- glassy Si0.79Al0.16Ti0.05Ox: an ML model of a learned potential density (d) 2.2 g/cc
- glassy Si0.46La0.35Al0.1Sc0.09O1.73: an ML model of a learned potential density (d) 4.1 g/cc
- Ge$_{21}$Si$_{14}$Te$_{40}$Se$_{25}$ glass: an ML model of a learned potential density (d) 4.4 g/cc
- amorphous Si85Ti15 oxide: an ML model of a learned potential density (d) 2.3 g/cc
- glassy Se0.74As0.26: an ML model of a learned potential density (d) 4.2 g/cc
- amorphous Si46Al45La9 oxynitride with 22% N: an ML model of a learned potential density (d) 3.2 g/cc
- amorphous Si60Ni40 oxynitride with 8% N: an ML model of a learned potential density (d) 2.8 g/cc
- glassy Te0.64As0.14Se0.14Si0.08: an ML model of a learned potential density (d) 5.1 g/cc
- glassy germanium aluminum oxynitride (Ge0.94Al0.06O1.457N0.342): an ML model of a learned potential density (d) 3.6 g/cc
- glassy silicon magnesium tantalum oxynitride (Si0.52Mg0.36Ta0.12O1.411N0.192): an ML model of a learned potential density (d) 3.4 g/cc
- glassy Te0.46Se0.31Si0.17As0.06: an ML model of a learned potential density (d) 4.4 g/cc
- glassy silicon tantalum aluminum oxynitride (Si0.69Ta0.22Al0.09O1.914N0.101): an ML model of a learned potential density (d) 3.4 g/cc
- amorphous Al70Ta30 oxynitride with 12% N: an ML model of a learned potential density (d) 4.9 g/cc
- amorphous Sc56Si44 oxide: an ML model of a learned potential density (d) 3.1 g/cc
- glassy Se0.33As0.27Ge0.21Te0.19: an ML model of a learned potential density (d) 4.6 g/cc
- glassy germanium aluminum titanium oxynitride (Ge0.61Al0.34Ti0.05O0.973N0.571): an ML model of a learned potential density (d) 3.7 g/cc